# A fitted model's guesses for real and hypothetical materials

With ML-r²SCAN, we obtain for NbFeBeAl (F-43m) a mean electron effective mass of 0.48 m_e. With ML-r2SCAN+rVV10, we obtain for monoclinic Po3Te3Se2S (No. 4) a mean electron effective mass of 0.190 m_e. With ML-r²SCAN, we obtain for CuMgInTe3 (P-4) a mean electron effective mass of 0.128 m_e. With ML-r2SCAN+rVV10, we obtain for K2NaInCl4 (P2/m) a mean electron effective mass of 0.70 m_e. Calculations on tetragonal Cu2CoGeSe4 (No. 121) with ML-r²SCAN yield a mean electron effective mass of 1.20 m_e. Calculations on BaIn2F12 (P1) with ML-r2SCAN+rVV10 yield a mean electron effective mass of 17.3 m_e. With ML-HSE06 with spin-orbit coupling where it matters, over all directions, we obtain for triclinic LiBeBPb5O9 (No. 2) a mean electron effective mass of 0.62 m_e. With ML-r2SCAN+rVV10, we obtain for monoclinic PbVPS5 (No. 12) a mean electron effective mass of 4.3 m_e. Calculations on triclinic C18H30Cl2O2As2PtS2 (No. 2) with ML-r2SCAN+rVV10 yield a mean electron effective mass of 6.1 m_e. Calculations on triclinic RuAs3 (No. 2) with ML-r²SCAN yield a mean electron effective mass of 0.54 m_e. Calculations on orthorhombic C10H14N2O4Se (No. 16) with ML-r2SCAN+rVV10 yield a mean electron effective mass of 6.0 m_e. With ML-r2SCAN+rVV10, we obtain for orthorhombic Cs2ZrTeS2 (No. 63) a mean electron effective mass of 0.78 m_e. With ML-r2SCAN+rVV10, we obtain for monoclinic Fe2Sb2O4(OH)4 (No. 14) a mean electron effective mass of 2.27 m_e. With ML-r2SCAN+rVV10, we obtain for rhombohedral Li12Ge2S5 (No. 166) a mean electron effective mass of 0.42 m_e. With ML-r²SCAN, we obtain for triclinic DyBiV2O8 (No. 2) a mean electron effective mass of 3.3 m_e. With ML-r²SCAN, we obtain for tetragonal NH4CsBr2 (No. 141) a mean electron effective mass of 0.38 m_e. Calculations on tetragonal BiCuCr2O8 (No. 119) with ML-r2SCAN+U yield a mean electron effective mass of 1.58 m_e. With ML-r²SCAN, we obtain for hexagonal Rb3LuGe2O7 (No. 194) a mean electron effective mass of 0.46 m_e. Calculations on Cs7InAs8S16 (P1) with ML-r2SCAN+rVV10 yield a mean electron effective mass of 1.76 m_e. With ML-r2SCAN+rVV10, we obtain for monoclinic CaPaBe3Cu3Br18 (No. 6) a mean electron effective mass of 17.8 m_e. With ML-r²SCAN, we obtain for monoclinic SbAsOSeS (No. 14) a mean electron effective mass of 0.64 m_e. Calculations on monoclinic K2(H6NbO6)(NO3)2·2H2O (No. 14) with ML-r²SCAN yield a mean electron effective mass of 20.5 m_e. Calculations on orthorhombic Cs2AgNbSe4 (No. 70) with ML-r2SCAN+rVV10 yield a mean electron effective mass of 2.8 m_e. With ML-r²SCAN, we obtain for orthorhombic Ca5La2O8 (No. 71) a mean electron effective mass of 0.72 m_e.